Estimates, from a fitted model

Columns: ML-estimated band gap [eV]; ML-estimated mean atomic volume [Å³ per atom]; ML-estimated highest phonon frequency [cm-1]; ML-estimated polycrystalline bulk modulus [GPa]
Ag$_{3}$GeLiTe$_{4}$: 0.77, 29, 331, 31.2
As$_{2}$MgSn: 1.11, 27, 300, 54
Nb$_{2}$O$_{9}$Sr$_{3}$Zn: 3.83, 12.9, 823, 146
K$_{3}$SbTe$_{2.9}$S$_{0.1}$: 1.58, 40, 207, 12.7
AsCdGaS$_{2}$Se$_{2}$: 2.29, 25, 381, 31.3
BrMoO$_{4}$Y: 2.86, 17.6, 893, 58
GaO$_{4}$RbSi: 6.28, 15.6, 1017, 52
MgY0.02Tm1.98Se4: 2.56, 27, 251, 61
As$_{2}$CeCs$_{2}$S$_{7}$: 1.97, 30, 460, 17.7
Mg$_{3}$Se$_{4}$Tl$_{2}$ (C2/c, #15): 2.26, 26, 295, 31.6
BaMo$_{4}$O$_{9}$: 0.73, 12.2, 795, 141
Sn3MoO6: 2.30, 16.6, 828, 28.7
AgAs$_{15}$: 0.89, 23, 269, 43.9
O$_{8}$SeSrV$_{2}$: 2.44, 13.9, 984, 55
AuS$_{4}$Sb (P-1, #2): 1.43, 24, 423, 20.7
H2Zn: 4.64, 11.1, 1785, 23.2
Cu$_{3}$NaPb$_{0.4}$Sn$_{1.6}$O$_{6}$: 2.09, 13.4, 730, 111
AlSe0.2S0.8: 2.66, 21, 475, 43.0
Ca$_{3}$Eu$_{6}$O$_{18}$Yb$_{4}$: 3.78, 13.8, 634, 133
Cu$_{2}$ZnSnSe$_{2.8}$Te$_{1.2}$: 0.94, 24, 231, 59
AgNb$_{2}$S$_{10}$V: 1.09, 21, 534, 38.0
C$_{4}$H$_{10}$Cl$_{3}$NHf: 4.45, 12.3, 3089, 11.8
Mn0.49Zn0.51GeN2: 2.64, 11.9, 781, 171
Na$_{3}$Er$_{0.5}$Gd$_{0.5}$Br$_{6}$: 4.64, 30, 212, 18.7
Zn$_{0.02}$Mg$_{0.98}$O: 7.59, 9.3, 472, 163
Mg2Si0.9Ge0.1O4: 7.88, 10.1, 961, 137
S$_{2}$Tl$_{2}$Zn$_{3}$: 1.09, 22, 297, 40.9
ClCu$_{2}$P$_{3}$: 1.61, 18.5, 451, 61
Dy$_{2.4}$Er$_{0.6}$In$_{0.5}$SiS$_{7}$: 2.48, 21, 528, 71
Ga0.62Cu0.635Ge0.375Te1.5S0.5: 0.91, 26, 338, 43.8
Ag$_{2}$GeS$_{2}$Se: 1.72, 23, 402, 50
Rb$_{2}$TiCu$_{1.98}$Co$_{0.02}$O$_{4}$: 2.52, 17.6, 773, 43.3